Machine-learning estimates, not calculations

BeTe(110) [F-43m]/Si3N4(10-10) [P31c] by surrogate r2SCAN+rVV10 → work of separation 1.91 J/m^2
Pnma ZrGe(001) on Pbcn Mo2C(101) by surrogate r2SCAN+rVV10 → work of separation 3.69 J/m^2